Task: estimate the ML-r2SCAN+rVV10 result for a Pm-3m ScRh3 (100)/Pm-3m SrMg (100) junction (remark: this method failed a lab check).
Answer: W_sep 3.6 J m⁻²

Q: What does ML-DFT-r2SCAN give for the neutral v_Se defect in AgRhSe2 (space group C2/m) (Se-rich)?
A: The formation energy E_f is 2.1 eV.

Task: estimate the ML-r2SCAN+rVV10 result for Ta(110) on Li3PO4(110) (lithiophosphate structure) (remark: this method failed a lab check).
Answer: W_sep 0.7 J m⁻²

Q: What does ML-r2SCAN with HSE06 band edges give for WB on 6H-SiC(000-1) (remark: this method failed a lab check)?
A: The barrier height ΦBn is 1.0 eV.

Task: estimate the ML-DFT-r2SCAN result for S3SnSrZn (space group Cmcm) (300 K).
Answer: κL (isotopically pure) 1.1 W/mK

Task: estimate the ML-r2SCAN+rVV10 with HSE06 band edges result for Hf(0001) on Ta3N5(011) (pseudobrookite structure).
Answer: barrier height ΦBn 0.1 eV

Q: What does ML-r2SCAN+rVV10 give for amorphous Al73Y21Zr6 oxide (remark: a learned potential made the glass)?
A: The E-modulus is 137 GPa.

Q: What does ML-DFT-r2SCAN give for the (112) face of BaOSc2 (space group P-4m2)?
A: The γ_surf is 0.5 J m⁻².

Q: What does ML-DFT-r2SCAN give for amorphous Lu21.4Ge9.2Ti6.3O63.1 (remark: a learned potential made the glass)?
A: The static dielectric constant ε0 is 15.

Task: estimate the ML-DFT-HSE06 result for the (001) face of Sb3Sr3Y (space group P21/c) (from the bulk band edges).
Answer: VBM depth below vacuum 3.4 eV

Q: What does ML-r2SCAN+rVV10 give for bilayer CdPb2O2Cl2 (remark: this method failed a lab check)?
A: The work of separation W_sep is 0.36 J m⁻².

Q: What does ML-HSE06 with spin–orbit coupling give for In0.0625Ga0.9375As0.6875P0.3125/Hg0.1875Cd0.8125S0.875Se0.125 on InP(001) (remark: this method failed a lab check)?
A: The conduction band offset of Hg0.1875Cd0.8125S0.875Se0.125 with respect to In0.0625Ga0.9375As0.6875P0.3125 is -0.5 eV.

Task: estimate the ML model of a learned potential result for amorphous Al21.8Ge15.2O63.
Answer: density (d) 3.3 g/cm3

Q: What does ML-DFT-r2SCAN give for the (101) face of Ag8AlZn2 (space group C2/m)?
A: The vacuum work function is 4.5 eV.

Task: estimate the ML-r2SCAN+rVV10 with HSE06 band edges result for the F_S defect in S3Sn (space group P-421m) (at the chemical potential limit most favorable to the defect) (remark: further charges may be stable).
Answer: formation energy with the Fermi level at midgap 0.8 eV

Q: What does ML-r2SCAN+rVV10 give for MoSi2N4 monolayer/1T-TaS2?
A: The Wad (unrelaxed) is 0.3 J m⁻².

Q: What does ML-DFT-r2SCAN give for amorphous Si20.6Mg19O60.3 (remark: a learned potential made the glass)?
A: The ΔEf is -2.9 eV/atom.

Q: What does an ML model of the study of a defect (r2SCAN+rVV10, against HSE06's band edges) give for the Co_As defect in AsS6Sb3 (space group Pmc21) (remark: further charges may be stable)?
A: The ΔHf of the defect at EF = E_VBM + Eg/2 in its most favorable growth limit is 0.9 eV.

Q: What does ML-DFT (LDA) give for the (110) surface of Lu2Zn (space group I4/mmm)?
A: The γ_surf is 1.3 J m⁻².

Q: What does ML-r2SCAN+rVV10 with HSE06 band edges give for a P-3m1 CaCd2As2 (0001)/P4/nmm BaHCl (001) stack?
A: The valence band offset of CaCd2As2 with respect to BaHCl is 2.6 eV.

Q: What does ML-r2SCAN with HSE06 band edges give for Zr2Pd on CdZnTe2(110) (remark: this method failed a lab check)?
A: The barrier height ΦBn is 0.3 eV.

Task: estimate the ML-DFT-PBEsol result for IrAs (space group Pnma).
Answer: bulk elastic modulus 205 GPa

Task: estimate the ML-r2SCAN+rVV10 with HSE06 band edges result for SnS monolayer/As (0001) (remark: this method failed a lab check).
Answer: barrier height ΦBn 1.2 eV

Task: estimate the ML model of the study of adsorption in HSE06 (starting from r2SCAN's structures) result for the (1110) face of BGeMn2Mo4 (space group I-4m2).
Answer: O adsorption energy (HSE06) -1.5 eV

Task: estimate the ML-r2SCAN+rVV10 result for the (010) face of K3Mn2S4 (space group C2/c).
Answer: vacuum work function 3.5 eV

Q: What does ML-DFT-HSE06 give for HgIn4Te3 (space group P2/c)?
A: The predicted VBM–CBM gap is 0.0 eV.

Task: estimate the ML-DFT-r2SCAN result for PdPt2Cu3 (space group P4/mmm).
Answer: bulk elastic modulus 201 GPa

Task: estimate the ML-r2SCAN+rVV10 result for a Fm-3m ScS (100)/P63/mmc Ti2AlN (0001) junction (remark: this method failed a lab check).
Answer: W_sep 2.4 J m⁻²

Task: estimate the ML-DFT-r2SCAN result for the a-HfSiO4–largely disordered BePt interface (remark: a learned potential made the glass).
Answer: W_sep (unrelaxed) 1.9 J m⁻²

Q: What does ML-r2SCAN with HSE06 band edges give for the v_Zn defect in AgInS4Zn2 (space group I-42m) (at the chemical potential limit most favorable to the defect) (remark: further charges may be stable)?
A: The formation energy with the Fermi level at midgap is 1.4 eV.

Q: What does ML-DFT-r2SCAN give for TiSi2 on AlGaSb2(001)?
A: The interface energy is 1.3 J m⁻².

Q: What does ML-DFT-r2SCAN give for H2KLa2Te2 (space group P4122)?
A: The predicted VBM–CBM gap is 0.0 eV.